These notes report only estimates from a machine-learned model of what the named methods would give, not calculations or measurements. Some random noise has been added.

Estimated r2SCAN+rVV10 | AgMg(110) on α-MoB-type MoB(112) with C at 1/2 monolayer coverage trapped beneath the film (remark: this method has passed no lab check, and failed one on pairs that react) | relaxed interfacial work of separation | 2.20 J/m2
For CuAu(101) on cuprite-type Cu2O(111) with 1.3e15 Cl atoms per square centimetre where the two meet (remark: not checked against measurements), the relaxed separation work (lower of the values for leaving the impurity on the film or on the substrate) at the estimated r2SCAN level of theory is 1.1 J/m².
The separation energy per unit area (after relaxation, impurity kept on the side that minimizes the energy) for Ti-ended Mn5Si3-type Ti5Si3(0001) covered first with 11.8 atoms of Cl per square nanometre and then with Nb(110) (remark: not checked against measurements), according to estimated r2SCAN, is 1.2 J/m².
Estimated r2SCAN+rVV10 predicts the work of adhesion (energy per area to part the interface into relaxed surfaces, leaving the impurity where the energy is lower) for an interface holding a sheet density of 1.0e15 Al atoms per cm² between Ba(110) and Ta2C(01-11) (anti-CdI2 structure) (remark: this method has passed no lab check, and failed one on pairs that react) to be 1.9 J/m².
What does estimated r2SCAN+rVV10 give for the relaxed work of separation (impurity left on the energetically preferred surface) of an overlayer of In(101) on aluminium diboride-type ScB2(10-11) with B at a dose of 1.3e15 cm^-2 at the buried interface (remark: this method has passed no lab check, and failed one on pairs that react)? 1.3 J/m².
The short answer is that the estimated r2SCAN impurity-modified work of separation for the interface between RuAl(110) and YAlO3(100) (orthorhombic perovskite structure) containing 2/3 ML of Cl (remark: not checked against measurements) is 0.4 J/m².
According to estimated r2SCAN, the relaxed work of separation for the Mo(110)/W2C(111) (ζ-Fe2N structure) stack with 6.1 atoms of O per square nanometre between the layers (remark: not checked against measurements) equals 2.48 J/m².
The work of adhesion (energy per area to part the interface into relaxed surfaces, leaving the impurity where the energy is lower) that estimated r2SCAN assigns to the Ag(001)/wurtzite-type ZnO(10-10) junction incorporating an amount of H equivalent to 1.00 ML (remark: not checked against measurements) is about 0.55 J/m².
We report the estimated r2SCAN+rVV10 film-substrate work of separation (including relaxation, with the impurity remaining on the surface where it is more stable) for an interface holding O at a dose of 4.4e14 cm^-2 between Fe(110) and Pt-ended delafossite-type PtCoO2(0001) (remark: this method has passed no lab check, and failed one on pairs that react) as about 4.26 J/m2.
The estimated r2SCAN+rVV10 number for the film-substrate work of separation (including relaxation, with the impurity remaining on the surface where it is more stable) of the CuPd(110)/PtCoO2(01-12) (delafossite structure) boundary decorated with Cr at a coverage of 0.38 ML (remark: this method has passed no lab check, and failed one on pairs that react) is 2.70 J/m².
In the case of Al3Sc(111) on C49-type TiSi2(111) with 2.9 atoms of C per square nanometre between them (remark: this method has passed no lab check, and failed one on pairs that react), the relaxed work of separation (impurity left on the energetically preferred surface) from estimated r2SCAN+rVV10 is about 2.5 J/m².
We report the estimated r2SCAN relaxed work of adhesion for RuAl(110) in contact with rhombohedral MoB2-type MoB2(10-14) across an interface containing B at 3/4 monolayer coverage (remark: not checked against measurements) as 3.14 J/m².
Here the separation energy per unit area (after relaxation, impurity kept on the side that minimizes the energy) for Sn(100) on SnO2(101) (rutile structure) with 0.42 ML of F between them (remark: this method failed a lab check: a work of adhesion's change between two substrates) is given by estimated r2SCAN+rVV10 as 1.6 J/m².
The entry for the Pb(001)/N-ended antiperovskite-type Ti3AlN(001) interface with 13.4 B atoms per square nanometre (remark: not checked against measurements) records the estimated r2SCAN work of adhesion (energy per area to part the interface into relaxed surfaces, leaving the impurity where the energy is lower) as 1.2 J/m².
